Surrogate-model predictions

I4/mmm ZrH2(101) on Fm-3m K2PtCl6(111)
functional: estimated r2SCAN+rVV10
remark: this method failed a lab check: work of separation
work of separation per unit area: 1.16 J/m^2

CdZnTe2(001) [zincblende (100)]/Sr3Ti2O7(001) interface
functional: estimated r2SCAN+rVV10
work of separation per unit area: 0.62 J/m^2

SrNbO3(010)/cobalt sulfarsenide (100) interface
functional: estimated r2SCAN+rVV10
remark: this method failed a lab check: work of separation
work of separation per unit area: 2.05 J/m^2

titanium monoselenide (10-10)/orthorhombic perovskite barium titanate (010) interface
functional: estimated r2SCAN+rVV10
remark: this method failed a lab check: work of separation
work of separation per unit area: 1.19 J/m^2